Surrogate-model predictions

With ML-r²SCAN+rVV10, we obtain for cubic AuZn(110)/cubic LaPt2(110) a work of separation W_sep of 2.8 J/m2. Calculations on body-centered cubic Nb(100)/rhombohedral KYS2(10-14) with ML-r²SCAN+rVV10 (remark: this method failed a lab check: work of separation) yield a work of separation W_sep of 1.2 J/m2. With ML-r²SCAN+rVV10, we obtain for CuPd(110) on Sn-ended CaSnO3(010) (remark: this method failed a lab check: a work of adhesion's change between two substrates) a work of separation W_sep of 1.7 J/m2. With ML-r²SCAN+rVV10, we obtain for cubic TiC(100)/half-Heusler TmNiSb(110) (remark: this method failed a lab check: work of separation) a work of separation W_sep of 2 J/m2. Calculations on R-3c NdAlO3(10-14) on Pca21 ZrO2(110) with ML-r²SCAN+rVV10 yield a work of separation W_sep of 2.6 J/m2. Calculations on cubic TaIr3(111)/cubic Laves phase YRh2(111) with ML-r²SCAN+rVV10 yield a work of separation W_sep of 4.2 J/m2. With ML-r²SCAN+rVV10, we obtain for cubic HfRu(110)/tetragonal Sn(100) a work of separation W_sep of 2.6 J/m2. Calculations on R-3m B6P(01-12) on Pnma CaH2(001) with ML-r²SCAN+rVV10 yield a work of separation W_sep of 2.3 J/m2. Calculations on hexagonal MoN(11-20)/monoclinic MoO2(10-1) with ML-r²SCAN+rVV10 yield a work of separation W_sep of 3 J/m2. Calculations on Fm-3m Pd(110) on P4/mmm BaNb4O6(001) with ML-r²SCAN+rVV10 yield a work of separation W_sep of 1.9 J/m2. With ML-r²SCAN+rVV10, we obtain for monoclinic CoGe(110)/orthorhombic WTe2(001) a work of separation W_sep of 1.2 J/m2. Calculations on P63/mmc Zr(0001) on P4/mbm Nb3B2(111) with ML-r²SCAN+rVV10 yield a work of separation W_sep of 4.4 J/m2. With ML-r²SCAN+rVV10, we obtain for Pm-3m LaMg(100) on I41/a SrMoO4(101) (remark: this method failed a lab check: work of separation) a work of separation W_sep of 1.2 J/m2. Calculations on body-centered cubic Nb(110)/orthorhombic Ba2ZnSb2(010) with ML-r²SCAN+rVV10 (remark: this method failed a lab check: work of separation) yield a work of separation W_sep of 1.3 J/m2. Calculations on rhombohedral MgPSe3(0001)/6H SiC(0001)B with ML-r²SCAN+rVV10 yield a work of separation W_sep of 0.7 J/m2. With ML-r²SCAN+rVV10, we obtain for cubic ScSb(100)/cubic Laves phase PrMg2(100) a work of separation W_sep of 1.7 J/m2. With ML-r²SCAN+rVV10, we obtain for anti-ThCr2Si2-type Gd2BiO2(001)/rhombohedral BaTiF6(11-20) (remark: this method failed a lab check: work of separation) a work of separation W_sep of 2.1 J/m2. Calculations on hexagonal Mo2GaC(0001)/cubic PrH2(110) with ML-r²SCAN+rVV10 yield a work of separation W_sep of 2.7 J/m2. With ML-r²SCAN+rVV10, we obtain for Fd-3m TiW(100) [bcc (100)] on I4/mcm Mo5Si3(110) a work of separation W_sep of 4.4 J/m2. Calculations on Na(110) on BaWO4(101) with ML-r²SCAN+rVV10 (remark: this method failed a lab check: a work of adhesion's change between two substrates) yield a work of separation W_sep of 0.5 J/m2. Calculations on tetragonal MoSi2(101)/Cu3Au-type VIr3(111) with ML-r²SCAN+rVV10 yield a work of separation W_sep of 4.6 J/m2. Calculations on Tl(0001) on CoSi(110) with ML-r²SCAN+rVV10 (remark: this method has passed no lab check, and failed one on pairs that react) yield a work of separation W_sep of 1.3 J/m2. With ML-r²SCAN+rVV10, we obtain for hexagonal MnSb(10-10)/trigonal Ta2C(10-10) a work of separation W_sep of 3.2 J/m2. With ML-r²SCAN+rVV10, we obtain for cubic TiN(100)/cubic Ar(100) (remark: this method failed a lab check: work of separation) a work of separation W_sep of 0.2 J/m2.